Estimates, from a fitted model

For each compound: ML-estimated electron affinity [eV]; ML-estimated formation enthalpy [eV per atom]; ML-estimated melting point [K]
K3B6H12S4Br 1.38 -0.52 590
CsNa2SbAsP 1.55 -0.48 860
ordered Sr0.5Ca0.5GaSiN3 1.42 -1.18 1800
AgI0.95Cl0.05 3.72 -0.32 700
NaNdAl4S8 (Fddd) 3.32 -1.56 1400
Mn1.7Pb0.3N2 3.38 -0.28 1500
Na0.99K0.01Br 0.83 -1.88 1000
CH6NSnF3 2.39 -0.97 400